Rough figures, taken from calculations and perturbed at random

Formula & Symmetry & System & Functional & Remark & Result \\
\hline
α-Al2O3 & - & aluminum vacancy & approximate HSE06 & v_Al(+2) can rearrange into a lower defect; the host may rearrange around v_Al(+2); the host may rearrange around v_Al(+1); v_Al can rearrange into a lower defect & +2/+1 level below the conduction band minimum 7.48 eV \\
beta-Ga2O3 & - & nearest-neighbor pair of Ti on the Ga site and a Ca atom occupying a Ga site & approximate HSE06 & - & transition level below conduction band (+1/0) 3.75 eV \\
4H-SiC & P63mc & complex of the Ge-on-Si substitution and Ga at a site normally held by Si at nearest-neighbour separation & approximate HSE06 & - & charge transition level (0/-1) below the conduction band minimum 3.2 eV \\
HfZrO4 & Pc & Ta substituting for Hf paired with a H atom at an interstitial site, an ordered alloy & approximate HSE06 & - & 0/-1 level below the conduction band minimum 0.75 eV \\